Estimates, from a fitted model

ML-estimated bandgap [electronvolts]
ZnAlON | 4.0
Si0.09Zr0.91O2 | 5.5
K2Mg3Se4 | 3.6
Ca13Sn8As22Ge6 (No. 121) | 0.79
Ga3SiAg3S8 | 2.9
Ba4Zr3Se10 | 0.9
Cr0.95Sb1.05Se3 | 0.70
SrSnN2 | 1.8
CsGd2Ag3O5 (No. 63) | 3.0
Zr0.2Ta1.8N3.03O0.12 | 1.7
Hf0.2Ti0.8S2 | 0.77
CsSnCl2.58Br0.42 | 2.6
Cd0.1Hg0.9Te | 0.15
Cs3Li4La7O14 | 5.1
Pr3FeO6 | 2.7
Sm3Sn0.1Si0.9S6Cl | 2.7
Sr3Sn0.36Bi2.64Se8 | 0.8
Sb4Pd(SeS3)4 | 1.5
Cs2SnTeBr6 | 1.7
Nd3Mo(IS2)3 | 1.7
H14N2O16S3Zn3 (No. 36) | 6.1
I4/m Sr2ZnSO6 | 5.4
Cs2MgSi3IrS10 | 2.5
C0.85Zr0.15S2 (No. 64) | 3.1